# Learned estimates of DFT results for possibly hypothetical materials (not simulated directly)

junction between BaZrO₃ and KNbO₃ on a (001) PbHfO₃ substrate; an ML model of a dielectric-dependent hybrid with spin–orbit coupling (remark: this method failed a lab check); valence band offset ΔE_v (positive if lower in KNbO₃) -0.6 eV
KNbO3/PbTiO3 on Ca0.5Pb0.5HfO3(001); an ML model of a dielectric-dependent hybrid with spin–orbit coupling (remark: this method failed a lab check); valence band offset ΔE_v (positive if lower in PbTiO₃) -0.8 eV
junction between BaₓCa₁₋ₓHfO₃ (x = 0.5) and CaSnO₃ on a (001) Ca₀.₅Pb₀.₅Zr₀.₅Ge₀.₅O₃ substrate; an ML model of a dielectric-dependent hybrid with spin–orbit coupling (remark: this method failed a lab check); valence band offset ΔE_v (positive if lower in CaSnO₃) 0.3 eV
β-Al1.5In0.5O3/β-AlIn0.25Ga0.75O3 on β-Ga2O3(−201); an ML model of a dielectric-dependent hybrid with spin–orbit coupling (remark: this method failed a lab check); valence band offset ΔE_v (positive if lower in β-AlIn₀.₂₅Ga₀.₇₅O₃) 0.0 eV
β-Al1.25In0.5Ga0.25O3/β-Al0.5Ga1.5O3 on β-Lu1.25Y0.5Ga0.25O3(001); an ML model of a dielectric-dependent hybrid with spin–orbit coupling (remark: this method failed a lab check); valence band offset ΔE_v (positive if lower in β-Al₀.₅Ga₁.₅O₃) -0.2 eV
BaSn0.25Ti0.75O3/PbSnO3 on KNbO3(001); an ML model of a dielectric-dependent hybrid with spin–orbit coupling (remark: this method failed a lab check); valence band offset ΔE_v (positive if lower in PbSnO₃) -0.5 eV
β-Al0.75In0.5Ga0.75O3/β-Al0.75Ga1.25O3 on β-Al0.5In0.25Ga1.25O3(010); an ML model of a dielectric-dependent hybrid with spin–orbit coupling (remark: this method failed a lab check); valence band offset ΔE_v (positive if lower in β-Al₀.₇₅Ga₁.₂₅O₃) 0.0 eV
junction between LaScO₃ and SrHfₓTi₁₋ₓO₃ (x = 0.5) on a (001) SrTiO₃ substrate; an ML model of a dielectric-dependent hybrid with spin–orbit coupling (remark: this method failed a lab check); valence band offset ΔE_v (positive if lower in SrHf₀.₅Ti₀.₅O₃) 0.3 eV
β-Al1.25In0.5Ga0.25O3/β-AlIn0.5Ga0.5O3 on β-AlSc0.25Ga0.75O3(001); an ML model of a dielectric-dependent hybrid with spin–orbit coupling (remark: this method failed a lab check); valence band offset ΔE_v (positive if lower in β-AlIn₀.₅Ga₀.₅O₃) -0.1 eV
KTa0.25Nb0.75O3/KTa0.75Nb0.25O3 on PbHfO3(001); an ML model of a dielectric-dependent hybrid with spin–orbit coupling (remark: this method failed a lab check); valence band offset ΔE_v (positive if lower in KTa₀.₇₅Nb₀.₂₅O₃) 0.2 eV
junction between KNbO₃ and SrHfₓSn₁₋ₓO₃ (x = 0.5) on a (001) LSAT substrate; an ML model of a dielectric-dependent hybrid with spin–orbit coupling (remark: this method failed a lab check); valence band offset ΔE_v (positive if lower in SrHf₀.₅Sn₀.₅O₃) 0.5 eV
CaSnO3/Sr0.5Pb0.5TiO3 on Ba0.5Pb0.5TiO3(001); an ML model of a dielectric-dependent hybrid with spin–orbit coupling (remark: this method failed a lab check); valence band offset ΔE_v (positive if lower in Sr₀.₅Pb₀.₅TiO₃) -1.8 eV
junction between SrHfO₃ and KNbO₃ on a (001) NdScO₃ substrate; an ML model of a dielectric-dependent hybrid with spin–orbit coupling (remark: this method failed a lab check); valence band offset ΔE_v (positive if lower in KNbO₃) -0.5 eV
junction between PbSnO₃ and LaScₓY₁₋ₓO₃ (x = 0.25) on a (001) PbZrO₃ substrate; an ML model of a dielectric-dependent hybrid with spin–orbit coupling (remark: this method failed a lab check); valence band offset ΔE_v (positive if lower in LaSc₀.₂₅Y₀.₇₅O₃) 0.6 eV
junction between β-InGaO₃ and β-Al₁.₅In₀.₂₅Ga₀.₂₅O₃ on a (2̄01) β-Al₁.₂₅In₀.₅Ga₀.₂₅O₃ substrate; an ML model of a dielectric-dependent hybrid with spin–orbit coupling (remark: this method failed a lab check); valence band offset ΔE_v (positive if lower in β-Al₁.₅In₀.₂₅Ga₀.₂₅O₃) 0.7 eV
junction between SrSnO₃ and Ba₀.₅Sr₀.₅Zr₀.₇₅Sn₀.₂₅O₃ on a (001) KTaO₃ substrate; an ML model of a dielectric-dependent hybrid with spin–orbit coupling (remark: this method failed a lab check); valence band offset ΔE_v (positive if lower in Ba₀.₅Sr₀.₅Zr₀.₇₅Sn₀.₂₅O₃) -0.2 eV